1. tetragonal CuMn3 (103) surface (space group P4/nmm, No. 129): ML-DFT (r2SCAN) surface energy 1.72 J/m2
2. Bi2Co4O9 (space group P-3c1), (0001) surface: ML-DFT (r2SCAN) surface energy 0.54 J/m2
3. cubic Ca2Sc6N (311) surface (space group Fm-3m, No. 225): ML-DFT (r2SCAN) surface energy 1.02 J/m2
4. orthorhombic Zr4BN (101) surface (space group Imma, No. 74): ML-DFT (r2SCAN) surface energy 1.97 J/m2
5. cubic HfGa2 (110) surface (space group Fd-3m, No. 227): ML-DFT (r2SCAN) surface energy 1.25 J/m2
6. YInSe2 (space group R-3m), (01-18) surface: ML-r²SCAN+rVV10 surface energy 0.46 J/m2
7. tetragonal LaAgH4 (123) surface (space group I41/a, No. 88): ML-DFT (r2SCAN) surface energy 0.58 J/m2
8. tetragonal AlFe8 (210) surface (space group I4/mmm, No. 139): ML-DFT (r2SCAN) surface energy 2.45 J/m2
9. Rb3Ge(OH)S3·H2O (space group P-1), (001) surface: ML-r²SCAN+rVV10 surface energy 0.27 J/m2
10. SrAl5 (space group P6/mmm), (10-12) surface: ML-r²SCAN+rVV10 surface energy 0.99 J/m2
11. Zr4AsN3 (space group P63/mmc), (20-23) surface: ML-DFT (PBEsol) surface energy 2.02 J/m2
12. As2SSe2 (space group R3m), (11-20) surface: ML-r²SCAN+rVV10 surface energy 0.40 J/m2
13. Os2Hg2O7 pyrochlore (111) surface: ML-DFT (r2SCAN) surface energy 1.11 J/m2
14. cubic Pt3Ge (110) surface (space group Pm-3m, No. 221): ML-DFT (r2SCAN) surface energy 1.51 J/m2
15. orthorhombic Li2SrSiTe4 (100) surface (space group I222, No. 23): ML-r²SCAN+rVV10 surface energy 0.33 J/m2
16. monoclinic Ir2Y5 (100) surface (space group C2/c, No. 15): ML-DFT (r2SCAN) surface energy 1.12 J/m2